These calculated values have been blurred a little, so none is exact

diamond cubic Si (Fd-3m), single C interstitial immediately neighbouring the Au_Si substitutional defect by approximate HSE06 (remark: Au_Si–C_i can rearrange into a lower defect) → neutral binding energy 1.53 eV